Estimates from a network trained on simulations for real and hypothetical materials (not calculations).

[ML-r2SCAN+rVV10] TeO2 (2L) (remark: this method failed a lab check): ideal work of separation = 0.448 J/m²
[ML-HSE] Ge(SO4)2·4H2O (space group Fddd, No. 70): high-frequency dielectric constant ε∞ = 2.37
[ML-HSE06 + SOC] InGaN (6.25% In)/InGaN (25% In), strained to GaN (10−10) (remark: this method failed a lab check): conduction band discontinuity ΔEc (positive if higher in In0.25Ga0.75N) = -0.45 eV
[an ML model of the study of adsorption in HSE06 (starting from r2SCAN's structures)] Rh3Si (space group Cmcm, No. 63), (021) slab: H adsorption energy (HSE06) = -0.71 eV
[ML-r2SCAN+rVV10] PdAg2Cl6 (space group Fm-3m, No. 225): mean κ_lat at 300 K with no phonon–isotope scattering (r2SCAN phonon BTE) = 0.70 W/mK
[ML-r2SCAN+D3] amorphous Ge29Ga11Se60 (remark: a learned potential made the glass): formation energy E_f = -0.29 eV/atom
[ML-r²SCAN] Ag2BeLa4O8 (space group R-3m): high-frequency dielectric constant ε∞ (r2SCAN) = 4.43
[ML-r²SCAN] CdPa2PuO8 (space group I-4m2): predicted Eg = 1.16 eV